Estimated by a model fitted to DFT

With estimated r2SCAN+rVV10, we obtain for Ta2N(10-10) (P-31m)/BiI3(01-12) (R-3) (remark: this method failed a lab check: work of separation) an ideal work of separation of 2.06 J/m2. Calculations on C2/c Ta6S(100) on Fd-3m Ge(111) with estimated r2SCAN+rVV10 (remark: this method failed a lab check: work of separation) yield an ideal work of separation of 2.67 J/m2. Calculations on Fm-3m HfN(100) on Pm-3m NbRh3(110) with estimated r2SCAN+rVV10 yield an ideal work of separation of 3.46 J/m2. With estimated r2SCAN+rVV10, we obtain for Fm-3m ZrO2(111) on P42/mnm ZnF2(100) an ideal work of separation of 1.65 J/m2.